Surrogate-model predictions

estimated HSE run on cubic yttrium(III) oxide, Ge_Y–La_Y complex (remark: shallow levels aren't counted) finished: transition level above valence band (-1/-2) = 5.12 eV
ML-predicted HSE run on 4H-SiC in P63mc, F on C's site next to interstitial C finished: binding energy (positive if they attract) (F_C(+1) + C_i(-1) → F_C–C_i(0)) = 4.67 eV
surrogate HSE run on rhombohedral lithium tantalate, V_O-mediated I_O diffusion, +3 charge state finished: migration barrier = 2.34 eV
surrogate HSE run on zinc-blende GaSb in F-43m, interstitial Cu next to interstitial F finished: binding energy (positive if they attract) (Cu_i(+1) + F_i(-1) → Cu_i–F_i(0)) = 0.39 eV